Machine-learning estimates, not calculations

P-3m1 TiSe2(0001) on Fm-3m PtSn2(111)
functional: estimated r²SCAN+rVV10
work of separation: 0.56 J/m²

trigonal GaPO4(10-12) covered by hexagonal Zr5Si3(10-10)
functional: estimated r²SCAN+rVV10
remark: this method failed a lab check: work of separation
work of separation: 2.85 J/m²

P42/mnm RuO2(110) on Fd-3m HfMo2(111)
functional: estimated r²SCAN+rVV10
work of separation: 5.14 J/m²

antifluorite Mg2Si(111) covered by hexagonal ZnO(10-10)
functional: estimated r²SCAN+rVV10
work of separation: 1.66 J/m²

R-3 Ba2BiSbO6(10-14) on Fddd InOF(101)
functional: estimated r²SCAN+rVV10
work of separation: 1.58 J/m²

tetragonal FeGa3(101) covered by hexagonal ZrB2(10-11)
functional: estimated r²SCAN+rVV10
remark: this method failed a lab check: work of separation
work of separation: 3.6 J/m²

cubic PbS(100) covered by hcp Os(10-11)
functional: estimated r²SCAN+rVV10
remark: this method failed a lab check: work of separation
work of separation: 2.27 J/m²

Cmcm BaPd(010) on Fd-3m LaRu2(110)
functional: estimated r²SCAN+rVV10
work of separation: 1.72 J/m²